Formula; Space group; Method; Interband ε2 (1.5 eV)
Ti12Mn2Cu4N3; #189; ML-r2SCAN; 27.6
Sc2BiSe; #194; ML-r2SCAN+rVV10; 13.1
Sc4ZnInGaRh9; #166; ML-r2SCAN; 26.7
Ca4PdSn8; Pmm2; ML-r2SCAN; 21.0